Surrogate-model predictions

Pna21 ZnSiN2(010) deposited on Cmcm MgTi2O5(110)
functional: ML-estimated r2SCAN+rVV10
ideal work of separation: 2.08 J m⁻²

I4/mmm TiGa3(001) on C2221 Y3TaO7(010)
functional: ML-estimated r2SCAN+rVV10
remark: this method failed a lab check: work of separation
ideal work of separation: 1.13 J m⁻²

Be(0001) on top of CoSi2(111)
functional: ML-estimated r2SCAN+rVV10
remark: this method has passed no lab check, and failed one on pairs that react
ideal work of separation: 2.55 J m⁻²

Pmn21 Cu2MgSiS4(010) deposited on P63mc MgTe(10-10)
functional: ML-estimated r2SCAN+rVV10
ideal work of separation: 0.38 J m⁻²

Cmcm ScGe2(021) deposited on Pm-3m HoHg(100)
functional: ML-estimated r2SCAN+rVV10
ideal work of separation: 2.81 J m⁻²

Pnma YCuS2(100) deposited on Pm-3m CsBr(100)
functional: ML-estimated r2SCAN+rVV10
ideal work of separation: 0.66 J m⁻²

Im-3m Na(100) deposited on I41/amd WB(001)
functional: ML-estimated r2SCAN+rVV10
ideal work of separation: 1.39 J m⁻²

P4/mmm MnPt(110) deposited on C2/m TiO(20-1)
functional: ML-estimated r2SCAN+rVV10
ideal work of separation: 2.85 J m⁻²

P-3m1 MgCl2(0001) deposited on Pmn21 Cu2ZnSiS4(010)
functional: ML-estimated r2SCAN+rVV10
ideal work of separation: 0.23 J m⁻²

Im-3m Fe(110) deposited on Fm-3m LiH(100)
functional: ML-estimated r2SCAN+rVV10
remark: this method failed a lab check: work of separation
ideal work of separation: 1.34 J m⁻²

Mg(0001) on top of HfGeO4(112)
functional: ML-estimated r2SCAN+rVV10
remark: this method failed a lab check: a work of adhesion's change between two substrates
ideal work of separation: 2.08 J m⁻²

Cmcm ZrGe2(010) on Cmc21 Bi2GeO5(100)
functional: ML-estimated r2SCAN+rVV10
remark: this method failed a lab check: work of separation
ideal work of separation: 2.7 J m⁻²

Fm-3m Pd(110) deposited on I4/m Nb5Se4(110)
functional: ML-estimated r2SCAN+rVV10
ideal work of separation: 2.42 J m⁻²

Mo(110) on LaB6(111) (calcium hexaboride structure)
functional: ML-estimated r2SCAN+rVV10
remark: this method has passed no lab check, and failed one on pairs that react
ideal work of separation: 3.34 J m⁻²

I4/mmm Cs2HgO2(001) deposited on F-43m BP(100)
functional: ML-estimated r2SCAN+rVV10
ideal work of separation: 0.52 J m⁻²

Fm-3m Cu(111) on I4/m Nb5Se4(100)
functional: ML-estimated r2SCAN+rVV10
ideal work of separation: 0.96 J m⁻²